# Estimates from a network trained on simulations for known or invented materials

Calculations on Sr2GeSe4 in Ama2 with ML-r2SCAN+rVV10 yield a hole effective mass along [001] of 2.35 m_0.
With ML-r²SCAN, we obtain for Al5Sn in No. 65 an ω_p,max of 10.13 eV.
With ML-r²SCAN, we obtain for Sr2PtIrP2 in No. 141 an imaginary part of the dielectric constant due to interband transitions at 5 eV of 5.58.
Calculations on SnTa2MoO7(PO4)2 in P2/c with ML-r2SCAN+D4 yield a net magnetic moment μ of 0.000 Bohr magnetons per atom.
Calculations on AcCuIO6 in No. 5 with ML-r²SCAN yield a vibrational zero-point energy of 65.7 meV atom⁻¹.
Calculations on Zr2Co3Ni3H2 in No. 221 with ML-r²SCAN yield an energetic preference for ferromagnetism over the lowest-lying alternative ordering of 4 meV per magnetic atom.
With ML-r²SCAN, we obtain for Zn2CuGa8 in C2/m a hyperbolic spectral bandwidth Δ(ħω) of 0.000 eV.
Calculations on Mn3MoO6 in No. 206 with ML-r2SCAN+U yield a spontaneous magnetization of 0.960 T.
With ML-r2SCAN+rVV10, we obtain for Sr6Ni3O2 in No. 139 an imaginary part of the dielectric constant due to interband transitions at 3 eV of 6.04.
With ML-r2SCAN+rVV10, we obtain for glassy SiBC:H (66 at.% Si, 8 at.% B, 15 at.% C and 11 at.% H, density 1.953 g/cm³) (remark: a learned potential made the glass; the potential biases the coordination) a mean coordination number (MCN) of 3.9.
Calculations on an Al (111)/Mo (111) stack with ML-r2SCAN+rVV10 yield a contact potential of 0.11 eV.
With ML-r²SCAN, we obtain for Sc2Si5 in No. 115 a cohesive energy (E_coh) of 4.83 eV per atom.